crystal, symmetry, method, 650 nm reflectance [%]
Ba2MgTcO6, "I4/m, No. 87", ML-r²SCAN, 19.4